# Neural-network predictions for materials that may not exist

ML-r2SCAN+rVV10 run on amorphous Si84La16 oxynitride with 63% N (remark: a learned potential made the glass) finished: formation energy per atom (E_form) = -1.86 eV per atom
ML-r2SCAN with HSE06's shift run on amorphous Zn65As19W10In6 oxide (remark: a learned potential made the glass; this method failed a lab check) finished: predicted Tauc-plot optical bandgap = 3.45 eV